* amorphous Ti0.6Hf0.19Zr0.16Si0.05O2: ML-r²SCAN+rVV10 (remark: a learned potential made the glass) average cation CN 5.9
* amorphous Zr0.69Bi0.31O1.845: ML-r²SCAN+rVV10 (remark: a learned potential made the glass) average cation CN 6.1
* amorphous C74Sc14Pb12 oxide: ML-r²SCAN+rVV10 (remark: a learned potential made the glass) average cation CN 4.3
* amorphous Zr39Ti28Si17La16 oxide: ML-r²SCAN+rVV10 (remark: a learned potential made the glass) average cation CN 5.9
* amorphous S66B20Co14 oxynitride with 13% N: ML-r²SCAN+rVV10 (remark: a learned potential made the glass) average cation CN 4.0
* amorphous Hf0.52In0.42Ga0.06O1.76: ML-r²SCAN+rVV10 (remark: a learned potential made the glass) average cation CN 5.9
* amorphous Zr0.68Ta0.21La0.07Hf0.04O2.07: ML-r²SCAN+rVV10 (remark: a learned potential made the glass) average cation CN 6.5
* amorphous Si0.86Y0.09P0.05O1.98: ML-r²SCAN+rVV10 (remark: a learned potential made the glass) average cation CN 4.1
* amorphous Hf53Al32Mo15 oxide: ML-r²SCAN+rVV10 (remark: a learned potential made the glass) average cation CN 5.7
* amorphous Si0.62Te0.25Hf0.13O2: ML-r²SCAN+rVV10 (remark: a learned potential made the glass) average cation CN 4.2
* amorphous Sn90Ge10 oxide: ML-r²SCAN+rVV10 (remark: a learned potential made the glass) average cation CN 5.8
* amorphous Sn0.75Si0.25O2: ML-r²SCAN+rVV10 (remark: a learned potential made the glass) average cation CN 5.3
* amorphous Al0.48Nb0.28Ta0.24O2.02: ML-r²SCAN+rVV10 (remark: a learned potential made the glass) average cation CN 5.1
* amorphous Te0.56Ge0.44O2: ML-r²SCAN+rVV10 (remark: a learned potential made the glass) average cation CN 4.2
* amorphous Si80B20 oxynitride with 7% N: ML-r²SCAN+rVV10 (remark: a learned potential made the glass) average cation CN 3.8
* amorphous In0.48Nb0.45Si0.07O1.985: ML-r²SCAN+rVV10 (remark: a learned potential made the glass) average cation CN 5.6